Estimated by a model fitted to DFT

Within ML-estimated HSE06, an I atom occupying an O site next to an extra, interstitial Li atom in monoclinic HfO2 [P21/c] (remark: shallow levels aren't counted) is found to have a transition level for +6/+4 relative to the VBM of 0.25 eV.
Zr on Ca moving with a neighbouring V_Ca [0] in CaF2 (fluorite-type) was studied in ML-r2SCAN, where its rate-limiting migration barrier equals 2.95 eV.
Within surrogate HSE06, a nearest-neighbor pair of Sr replacing a Ga atom and Cu substituting for Ga in β-Ga2O3 is found to have an energy gain upon Cu_Ga(-1) + Sr_Ga(-1) → Cu_Ga–Sr_Ga(-2) of -0.08 eV.
The Se_O-Zr_Al pair in corundum (Al2O3) was studied in estimated HSE06, where its complex binding energy for total charge +2 equals -0.21 eV.
Within ML-predicted HSE06, Ca on C's site next to O on C's site in 4H-SiC [P63mc] (remark: shallow levels aren't counted) is found to have a +2/+1 thermodynamic level (from VBM) of 1.03 eV.
Within estimated HSE06, Ti on Ga's site next to Y on Ga's site in wurtzite GaN is found to have a binding energy evaluated at the conduction band's bottom of 0.14 eV.
A single Zr vacancy with one La atom in place of a host Zr atom as its nearest neighbour in monoclinic ZrO2 was studied in ML-HSE06, where its defect-pair binding energy for La_Zr(-1) + v_Zr(-2) → La_Zr–v_Zr(-3) equals 0.65 eV.
Within surrogate HSE06, B substituting for Si in the first coordination shell of Ag substituting for Si in diamond cubic Si is found to have an energy lowering upon pairing, Ag_Si(+1) + B_Si(-1) + h⁺ → Ag_Si–B_Si(+1) of 0.73 eV.
Within ML-predicted HSE06, an extra, interstitial Na atom beside N substituting for C in cubic diamond (C) is found to have a binding energy (positive if they attract) (N_C(+1) + Na_i(+1) → N_C–Na_i(+2)) of -1.13 eV.
Within ML-predicted HSE06, Li substituting for In as a nearest neighbour of Ni at an interstitial site in zinc-blende InP is found to have an energy gain upon Li_In(-2) + Ni_i(0) → Li_In–Ni_i(-2) of 0.55 eV.